Machine-learning estimates, not calculations

Task: estimate the ML-r2SCAN+rVV10 result for a Ga2AsP(100) (P-4m2) [zincblende (110)]/Bi2SiO5(100) (Cmc21) stack.
Answer: work of separation 1.34 J/m²

Q: What does ML-r2SCAN+rVV10 give for a Mo(100) (Im-3m)/RbTbSe2(10-14) (R-3m) stack (remark: this method failed a lab check: work of separation)?
A: The work of separation is 1.52 J/m².